Estimates, from a fitted model

For the model, KNaLaTaO5 (P4/nmm) gets an ML-estimated low-frequency dielectric constant of 20.2.
For the model, PbMn₂Ti₂Eu₂O₁₃ gets an ML-estimated low-frequency dielectric constant of 35.2.
For the model, ZnCa₃ON₂ gets an ML-estimated low-frequency dielectric constant of 18.7.
For the model, LiMgBO3 gets an ML-estimated low-frequency dielectric constant of 9.0.